Estimated by a model fitted to DFT

With ML-predicted r2SCAN, we obtain for migration of interstitial bromine in ZnSe (F-43m) (zinc-blende, charge +1) an energy barrier for diffusion (excluding formation) of 0.68 eV.
With ML-HSE06, we obtain for the nearest-neighbour pair of Na occupying one Hf site and Ti at a site normally held by Hf in HfZrO4 (Pc) (an ordered alloy) a fixed-charge binding energy for Na_Hf(0) + Ti_Hf(0) → Na_Hf–Ti_Hf(0) of 0.48 eV.
With estimated HSE06, we obtain for the Mn-on-Ga substitution with substitutional Zn on the Ga site as its nearest neighbour in wurtzite GaN (remark: shallow levels aren't counted) a thermodynamic 0/-1 level above the valence band of 1.33 eV.
Calculations on a complex of substitutional K on the Si sublattice and Mg on the Si site in 4H-SiC with ML-estimated HSE06 yield a binding energy (positive if they attract) (K_Si(-1) + Mg_Si(-1) → K_Si–Mg_Si(-2)) of 0.68 eV.
With surrogate HSE06, we obtain for Te on O's site next to a vacancy of In in InGaZnO4 (P2/m) (an ordered alloy) (remark: shallow levels aren't counted) a transition level for +4/+3 relative to the VBM of 0.39 eV.
Calculations on Si on Zn's site next to interstitial Co in wurtzite ZnO (P63mc) with ML-estimated HSE06 yield a binding energy with the Fermi level at mid-gap of -1.23 eV.
Calculations on La on the O site next to Ti at an Al site in rhombohedral LaAlO3 with estimated HSE06 (remark: shallow levels aren't counted) yield a -1/-2 ionization level above the VBM of 5.33 eV.
Calculations on substitutional Lu on the Ga sublattice next to a Ta_Ga substitution in zinc-blende GaP with ML-predicted HSE06 (remark: shallow levels aren't counted) yield a ε(0/-1) referenced to the valence band edge of 2.22 eV.